Values estimated by a neural network

Crystal; Method; Remark; Work of separation [J/m²]
Cu(001)/C49-structured TiSi2(010) stack; ML-r2SCAN+rVV10; this method failed a lab check; 3.12
La(111)/brookite-structured TiO2(110) stack; ML-r2SCAN+rVV10; this method failed a lab check; 2.55
Y(0001)/VSi-ended V3Si(001) stack; ML-r2SCAN+rVV10; this method failed a lab check; 3.19
Bi(0001)/LiTaO3(11−20) stack; ML-r2SCAN+rVV10; this method failed a lab check; 0.35
TiN(001)/MgWO4(−111) stack; ML-r2SCAN+rVV10; this method failed a lab check; 1.10
Ni(111) on Mo-ended Mo3Si(001) (A15 structure); ML-r2SCAN+rVV10; this method failed a lab check; 4.19
Na(110)/SrF2(111) stack; ML-r2SCAN+rVV10; this method failed a lab check; 0.26
Li(110)/ε-TaN-structured TaN(10−11) stack; ML-r2SCAN+rVV10; this method failed a lab check; 2.32
Cu(001)/Ti-ended Ti3SiC2(0001) stack; ML-r2SCAN+rVV10; this method failed a lab check; 4.23
Al(001) on Sn-ended SrSnO3(010) (orthorhombic perovskite structure); ML-r2SCAN+rVV10; this method failed a lab check; 2.38
Pd(111)/N-ended Ta2N(0001) stack; ML-r2SCAN+rVV10; this method failed a lab check; 2.31
K(110)/graphite-structured C(0001) stack; ML-r2SCAN+rVV10; this method failed a lab check; 0.51
Ta(110)/SnO2(100) stack; ML-r2SCAN+rVV10; this method failed a lab check; 4.48
Na(110)/β-gallia-structured Al2O3(100) stack; ML-r2SCAN+rVV10; this method failed a lab check; 0.30
Fe(110)/LaGaO3(010) stack; ML-r2SCAN+rVV10; this method failed a lab check; 2.73
La(001)/NiSi(011) stack; ML-r2SCAN+rVV10; this method failed a lab check; 3.15